Estimated by a model fitted to DFT

Compound & Theory & Remark & Work of separation [J/m²] \\
\hline
rhombohedral RbSmS$_2$(10-14) covered by rhombohedral KErS$_2$(10-14) & ML-estimated r2SCAN+rVV10 & - & 1.04 \\
Cmcm Zr3AlN(001) on I4/m Ba2CaWO6(112) & ML-estimated r2SCAN+rVV10 & this method failed a lab check: work of separation & 1.96 \\